{"compound": "IrNi6Sn", "space_group": "P4/mmm, tetragonal", "system": "neutral V_Ni, nickel chemical potential at its upper limit", "method": "ML-DFT-r2SCAN", "E_f [eV]": 0.94}
{"compound": "F3Ir", "space_group": "C2/c, monoclinic", "system": "neutral V_F, fluorine chemical potential at its upper limit", "method": "ML-r2SCAN+U", "E_f [eV]": 3.87}